Machine-learning estimates, not calculations

TiGa<sub>3</sub>(101) (I4/mmm) on a ScNbO<sub>4</sub>(010) (P2/c) substrate
functional: estimated r²SCAN+rVV10
remark: this method failed a lab check: work of separation
work of separation: 1.03 J/m²

RhSi(100) (P2<sub>1</sub>3) on a Cr<sub>3</sub>Si(100) (Pm-3n) substrate
functional: estimated r²SCAN+rVV10
work of separation: 4.39 J/m²

Nb<sub>3</sub>Ge(100) (Pm-3n) on a Ru<sub>2</sub>Si(010) (Pnma) substrate
functional: estimated r²SCAN+rVV10
work of separation: 4.22 J/m²

Hf(0001) coating on Ga-terminated Ti<sub>2</sub>GaC(0001)
functional: estimated r²SCAN+rVV10
remark: this method has passed no lab check, and failed one on pairs that react
work of separation: 3.85 J/m²

Na(110) (Im-3m) on a TiIr<sub>3</sub>(111) (Pm-3m) substrate
functional: estimated r²SCAN+rVV10
work of separation: 1.62 J/m²

Cmcm InI(001) on Pm-3m RbCaF3(100)
functional: estimated r²SCAN+rVV10
work of separation: 0.35 J/m²

FeAl<sub>6</sub>(001) (Cmcm) on a Nb<sub>2</sub>Se(100) (C2/m) substrate
functional: estimated r²SCAN+rVV10
work of separation: 1.93 J/m²

RuSi(100) (P2<sub>1</sub>3) on a ZrOS(100) (P2<sub>1</sub>3) substrate
functional: estimated r²SCAN+rVV10
work of separation: 1.79 J/m²

Cu(100) (Fm-3m) on a HfTe<sub>5</sub>(021) (Cmcm) substrate
functional: estimated r²SCAN+rVV10
work of separation: 1.33 J/m²

LuRh<sub>2</sub>(110) (Fd-3m) on a Bi<sub>2</sub>Ru<sub>2</sub>O<sub>7</sub>(110) (Fd-3m) substrate
functional: estimated r²SCAN+rVV10
work of separation: 3.63 J/m²

NbRh<sub>3</sub>(100) (Pm-3m) on a ScSi(001) (Cmcm) substrate
functional: estimated r²SCAN+rVV10
work of separation: 4.36 J/m²

Pd<sub>20</sub>Te<sub>7</sub>(11-20) (R-3) on a Co<sub>2</sub>AlSi<sub>2</sub>(0001) (P-3m1) substrate
functional: estimated r²SCAN+rVV10
work of separation: 2.95 J/m²

Ni(111) (Fm-3m) on a ZrAl<sub>3</sub>(001) (I4/mmm) substrate
functional: estimated r²SCAN+rVV10
work of separation: 4.18 J/m²

YGe(001) (Cmcm) on a SmRh(110) (Pm-3m) substrate
functional: estimated r²SCAN+rVV10
work of separation: 2.15 J/m²

Cu<sub>3</sub>Al(100) (Pmmn) on a Fe<sub>2</sub>O<sub>3</sub>(0001) (R-3c) substrate
functional: estimated r²SCAN+rVV10
remark: this method failed a lab check: work of separation
work of separation: 2.3 J/m²

Zr<sub>3</sub>Si(100) (P4<sub>2</sub>/n) on a CaF<sub>2</sub>(110) (Fm-3m) substrate
functional: estimated r²SCAN+rVV10
remark: this method failed a lab check: work of separation
work of separation: 1.29 J/m²

Fd-3m ZrW2(111) on I41/amd YSi2(001)
functional: estimated r²SCAN+rVV10
work of separation: 4.29 J/m²

CuAl<sub>2</sub>(101) (I4/mcm) on a Hf<sub>3</sub>Te<sub>2</sub>(001) (I4/mmm) substrate
functional: estimated r²SCAN+rVV10
work of separation: 0.46 J/m²

Sn(100) on IrSi(011) (MnP structure)
functional: estimated r²SCAN+rVV10
remark: this method has passed no lab check, and failed one on pairs that react
work of separation: 1.83 J/m²

TaN(100) (Fm-3m) on an ErSb(100) (Fm-3m) substrate
functional: estimated r²SCAN+rVV10
work of separation: 1.59 J/m²

P42/mnm TiO2(110) on P-4m2 InGaSb2(100) [zincblende (110)]
functional: estimated r²SCAN+rVV10
work of separation: 0.65 J/m²

CaZrO<sub>3</sub>(100) (Pnma) on a Si(100) (Fd-3m) substrate
functional: estimated r²SCAN+rVV10
work of separation: 1.85 J/m²

P-3m1 BaMg2Bi2(10-11) on Pnma CaSnO3(001)
functional: estimated r²SCAN+rVV10
work of separation: 1.09 J/m²

GaSb(100) (F-43m) on a RbNdS<sub>2</sub>(10-14) (R-3m) substrate
functional: estimated r²SCAN+rVV10
work of separation: 0.6 J/m²

Y<sub>2</sub>C(0001) (R-3m) on an Ac(111) (Fm-3m) substrate
functional: estimated r²SCAN+rVV10
work of separation: 1.61 J/m²

Fddd TiSi2(001) on Fm-3m Co(100)
functional: estimated r²SCAN+rVV10
work of separation: 4.88 J/m²

MgAu(111) (Pm-3m) on a NbAu<sub>2</sub>(11-20) (P6/mmm) substrate
functional: estimated r²SCAN+rVV10
work of separation: 2.57 J/m²

PtGe<sub>2</sub>(010) (Pnnm) on a PdGe(011) (Pnma) substrate
functional: estimated r²SCAN+rVV10
work of separation: 2.1 J/m²

Al(100) (Fm-3m) on a SiC(110) (F-43m) substrate
functional: estimated r²SCAN+rVV10
remark: this method failed a lab check: work of separation
work of separation: 2.58 J/m²

Tm(10-11) (P6<sub>3</sub>/mmc) on a CrSi<sub>2</sub>(10-10) (P6<sub>2</sub>22) substrate
functional: estimated r²SCAN+rVV10
remark: this method failed a lab check: work of separation
work of separation: 3.69 J/m²

I4/mmm WSi2(001) on P4/mbm Hf3Ge2(100)
functional: estimated r²SCAN+rVV10
work of separation: 3.66 J/m²

ZrSiSe(001) (P4/nmm) on a Nb(100) (Im-3m) substrate
functional: estimated r²SCAN+rVV10
work of separation: 2.12 J/m²